compound  space group  system  theory  ionization potential [eV]
Sr₂Y₂Cu₂O₇  No. 46  (211)-oriented surface  ML-r²SCAN  4.37
CsYSiS₄  No. 14  (001)-oriented surface  ML-r²SCAN  3.86
K₅TiP₃  No. 15  (100)-oriented surface  ML-r²SCAN  2.00
sulvanite-type copper vanadium selenide  -  (100)-oriented surface  ML-r²SCAN+rVV10  4.47